## non-crystalline gallium-germanium-silicon-tellurium-selenium (4 at.% Ga, 12 at.% Ge, 3 at.% Si, 11 at.% Te and 70 at.% Se)
ML-r²SCAN+D3 results
remark: a learned potential made the glass
estimated bandgap without tail states: 1.49 eV

## HfCu3LiSe4 (space group P-43m), one hafnium and one lithium atom with their lattice sites swapped, charge: 0
ML-r²SCAN+rVV10 results
energy cost of swapping two nearby atoms: 2.57 eV

## 3C-SiC(110) with a GdB6 overlayer
ML-r²SCAN with HSE06 band edges results
remark: this method failed a lab check; 4f levels left out
n-type Schottky barrier: 0.63 eV

## NiNa4O3(031) surface (space group Imm2)
ML-r²SCAN+rVV10 results
E_surf: 0.61 J/m^2

## Zr(0001) in contact with Ta-ended Ta2N(10−11) (ε-Fe2N type)
ML-r²SCAN+rVV10 results
remark: this method failed a lab check
ideal work of separation: 4.32 J/m^2

## Be12SrC5N2 (space group I-4m2)
ML-r²SCAN+rVV10 results
estimated energy gap: 1.41 eV

## AlIMo3O8 (space group P63mc)
ML-r²SCAN+U results
shear modulus of elasticity: 60 GPa

## BiLa4PTe2 (space group P2/m)
ML-r²SCAN+rVV10 results
E_f: -1.74 eV/atom